Surrogate-model predictions

NdPt2 (110) (Fd-3m) on RbBr (110) (Fm-3m) was studied in surrogate r²SCAN+rVV10 (remark: this method failed a lab check: work of separation), where its ideal work of separation (W_sep) equals 0.61 J/m².

Pnma SrRuO3(010) on Pnnm CrB4(101) was studied in surrogate r²SCAN+rVV10, where its ideal work of separation (W_sep) equals 3.35 J/m².

V3B2 (100) (P4/mbm) on Pt3Ge (112) (I4/mcm) was studied in surrogate r²SCAN+rVV10, where its ideal work of separation (W_sep) equals 5.16 J/m².

Within surrogate r²SCAN+rVV10, Zr2Ni (211) (I4/mcm) on Nb2AlC (0001) (P6_3/mmc) is found to have an ideal work of separation (W_sep) of 4.29 J/m².

Within surrogate r²SCAN+rVV10, NbAs (001) (I4_1md) on SiO2 (001) (I-42d) (remark: this method failed a lab check: work of separation) is found to have an ideal work of separation (W_sep) of 3.12 J/m².

Within surrogate r²SCAN+rVV10, I4/m Ta4N5(001) on Pm-3n V3Si(100) is found to have an ideal work of separation (W_sep) of 3.77 J/m².

PtCoO2 (0001) (R-3m) on SeO2 (100) (P4_2/mbc) was studied in surrogate r²SCAN+rVV10 (remark: this method failed a lab check: work of separation), where its ideal work of separation (W_sep) equals 2.48 J/m².

Within surrogate r²SCAN+rVV10, Pm-3m PdCu3(100) on Pnma Ni2Si(100) is found to have an ideal work of separation (W_sep) of 3.74 J/m².

SnS2 (0001) (P-3m1) on ZnCl2 (100) (Pna2_1) was studied in surrogate r²SCAN+rVV10, where its ideal work of separation (W_sep) equals 0.32 J/m².

Within surrogate r²SCAN+rVV10, Pd (100) (Fm-3m) on Sr2Ru3O10 (10-1) (C2/m) is found to have an ideal work of separation (W_sep) of 2.18 J/m².

Within surrogate r²SCAN+rVV10, PdHg (110) (P4/mmm) on Nb3Pt (111) (Pm-3n) is found to have an ideal work of separation (W_sep) of 2.98 J/m².

Within surrogate r²SCAN+rVV10, TaN (100) (Fm-3m) on ZrO2 (111) (Fm-3m) (remark: this method failed a lab check: work of separation) is found to have an ideal work of separation (W_sep) of 1.74 J/m².

Within surrogate r²SCAN+rVV10, ThGe (100) (Fm-3m) on TbZn (111) (Pm-3m) is found to have an ideal work of separation (W_sep) of 2.11 J/m².

Within surrogate r²SCAN+rVV10, Cu2WS4 (001) (I-42m) on ZrO2 (110) (Pca2_1) is found to have an ideal work of separation (W_sep) of 0.5 J/m².

LaSb (100) (Fm-3m) on HfSe2 (0001) (P-3m1) was studied in surrogate r²SCAN+rVV10 (remark: this method failed a lab check: work of separation), where its ideal work of separation (W_sep) equals 0.48 J/m².

Within surrogate r²SCAN+rVV10, Bi (01-12) (R-3m) on Ag (110) (Fm-3m) is found to have an ideal work of separation (W_sep) of 1.31 J/m².